Estimated by a model fitted to DFT

h-BN, C substituting for N directly beside Ti substituting for B by surrogate HSE06 (remark: shallow levels aren't counted) => transition level above valence band (0/-1) 4.53 eV
cubic diamond (C), Co interstitial and Ge on the C sublattice side by side by surrogate HSE06 (remark: shallow levels aren't counted) => transition level above valence band (+1/0) 3.74 eV
zinc-blende AlAs, As_i defect with interstitial K as its nearest neighbour by ML-estimated HSE06 (remark: shallow levels aren't counted) => +2/+1 level relative to the VBM 0.61 eV
rutile SnO2, Cu on Sn's site next to Li on Sn's site by ML-estimated HSE06 (remark: shallow levels aren't counted) => -1/-2 level relative to the VBM 1.49 eV
monoclinic HfO2 (space group P21/c), Cu_Hf-K_Hf pair by surrogate HSE06 (remark: shallow levels aren't counted) => ε(-1/-2) − E_V 1.33 eV
wurtzite GaN, 1NN complex of Be occupying one Ga site with interstitial N by ML-predicted HSE06 (remark: shallow levels aren't counted) => position of the +1/0 level above the VBM 1.03 eV
HfSiO4 (space group I41/amd), complex of fluorine on the oxygen site and an extra, interstitial cobalt atom by ML-predicted HSE06 (remark: shallow levels aren't counted) => ε(0/-1) referenced to the valence band edge 6.11 eV
wurtzite ZnO, first-neighbour pair formed by As at a site normally held by O and an interstitial H atom by ML-estimated HSE06 (remark: shallow levels aren't counted) => +1/0 thermodynamic level (from VBM) 0.9 eV
bulk 2H-MoS2, Ge on Mo's site next to N on S's site by ML-HSE06 (remark: shallow levels aren't counted) => (-2/-3) level measured from the valence band maximum 1.28 eV
bixbyite Sc2O3, O vacancy paired with interstitial Li by ML-predicted HSE06 (remark: shallow levels aren't counted) => +3/+2 level relative to the VBM 3.26 eV
bixbyite Y2O3, one N atom in an interstitial position as a nearest neighbour of a single H interstitial by ML-estimated HSE06 (remark: shallow levels aren't counted) => -2/-4 thermodynamic level (from VBM) 4.8 eV
silicon, Ti on the Si sublattice adjacent to Ag occupying one Si site by ML-predicted HSE06 (remark: shallow levels aren't counted) => 0/-1 ionization level above the VBM 0.69 eV